Estimated by a model fitted to DFT

Calculations on hexagonal Mg (0001) with a hexagonal Co (0001) overlayer with ML-estimated r2SCAN+rVV10 yield a work of separation of 2.6 J/m².